Output of a DFT surrogate for real and hypothetical materials (not calculations)

Calculations on Fr2KEr3LuBr6Cl9 (space group Cm) with ML-r2SCAN+rVV10 shifted to the HSE06 gap yield a 589 nm refractive index of 1.77.

With ML-r2SCAN shifted to the HSE06 gap, we obtain for Ba2Mg3H10 (space group C2/m) a 589 nm refractive index of 2.03.

Calculations on RbNa2PuO5 (space group Immm) with ML-r2SCAN shifted to the HSE06 gap yield a 589 nm refractive index of 2.04.

Calculations on Sn(SeO3)2 (space group Pa-3) with ML-r2SCAN shifted to the HSE06 gap yield a 589 nm refractive index of 1.84.

With ML-r2SCAN+rVV10 shifted to the HSE06 gap, we obtain for KZnTeHSe (space group P6_3/mmc) a 589 nm refractive index of 2.44.

With ML-r2SCAN+U shifted to the HSE06 gap, we obtain for KZrO(AsO4) (space group P-31m) a 589 nm refractive index of 1.76.

With ML-r2SCAN+U shifted to the HSE06 gap, we obtain for K3Ag3V2F12 (space group C2/m) a 589 nm refractive index of 1.56.

With ML-r2SCAN+U shifted to the HSE06 gap, we obtain for Sr2CrNbO6 (space group Fm-3m) a 589 nm refractive index of 2.21.

With ML-r2SCAN+rVV10 shifted to the HSE06 gap, we obtain for HgAu7TcSb7F48 (space group P1) a 589 nm refractive index of 1.72.

Calculations on Li3Sr2TaP4 (space group Pnnm) with ML-r2SCAN shifted to the HSE06 gap yield a 589 nm refractive index of 3.52.

Calculations on KInF4 (space group Cmcm) with ML-r2SCAN shifted to the HSE06 gap yield a 589 nm refractive index of 1.41.

With ML-r2SCAN shifted to the HSE06 gap, we obtain for Rb3Tl6In2P3Cl20 (space group P-1) a 589 nm refractive index of 2.01.

With ML-r2SCAN+rVV10 shifted to the HSE06 gap, we obtain for TlAsBrS4 (space group Pna2_1) a 589 nm refractive index of 2.71.

Calculations on RbCdCl3 (space group P6_3/mmc) with ML-r2SCAN+rVV10 shifted to the HSE06 gap yield a 589 nm refractive index of 1.76.

With ML-r2SCAN shifted to the HSE06 gap, we obtain for TlGa2AsS3 (space group P-1) a 589 nm refractive index of 2.93.

With ML-r2SCAN shifted to the HSE06 gap, we obtain for CsHf(N3)3 (space group C2/c) a 589 nm refractive index of 1.97.

With ML-r2SCAN+U+rVV10 shifted to the HSE06 gap, we obtain for V2NiAs3H12Br9 (space group C2) a 589 nm refractive index of 2.05.

With ML-r2SCAN shifted to the HSE06 gap, we obtain for K3V2AsO8 (space group P1) a 589 nm refractive index of 1.89.

Calculations on Ca3BCNF2 (space group Pnma) with ML-r2SCAN shifted to the HSE06 gap yield a 589 nm refractive index of 2.16.

Calculations on Sr3In2P4 (space group C2/c) with ML-r2SCAN+rVV10 shifted to the HSE06 gap yield a 589 nm refractive index of 3.37.

Calculations on TlLiMnSe2 (space group I-4m2) with ML-r2SCAN+rVV10 shifted to the HSE06 gap yield a 589 nm refractive index of 2.89.

With ML-r2SCAN shifted to the HSE06 gap, we obtain for ErBi2O4I (space group P4/mmm) a 589 nm refractive index of 2.56.

Calculations on Cs4Ge4H3F9 (space group P2_1/m) with ML-r2SCAN+rVV10 shifted to the HSE06 gap yield a 589 nm refractive index of 1.71.

With ML-r2SCAN+U shifted to the HSE06 gap, we obtain for ScTi(PO4)2 (space group C222_1) a 589 nm refractive index of 1.78.

With ML-r2SCAN+U shifted to the HSE06 gap, we obtain for V7Sb3O24 (space group P1) a 589 nm refractive index of 2.16.

With ML-r2SCAN+rVV10 shifted to the HSE06 gap, we obtain for C14H12F3AsO4 (space group P-1) a 589 nm refractive index of 1.78.

With ML-r2SCAN shifted to the HSE06 gap, we obtain for K2Se2O7 (space group C2/c) a 589 nm refractive index of 1.65.

Calculations on AgMn3Hf3F20 (space group P6_3/m) with ML-r2SCAN shifted to the HSE06 gap yield a 589 nm refractive index of 1.53.

With ML-r2SCAN+U shifted to the HSE06 gap, we obtain for Mn3Nb3Al3CrHO17 (space group Pc) a 589 nm refractive index of 2.16.

With ML-r2SCAN+U shifted to the HSE06 gap, we obtain for ZnSO4 (space group Cmcm) a 589 nm refractive index of 1.70.

With ML-r2SCAN shifted to the HSE06 gap, we obtain for Rb3Ac2Gd6TlF28 (space group Cm) a 589 nm refractive index of 1.56.

Calculations on BaCa3Si2 (space group Pmc2_1) with ML-r2SCAN shifted to the HSE06 gap yield a 589 nm refractive index of 4.27.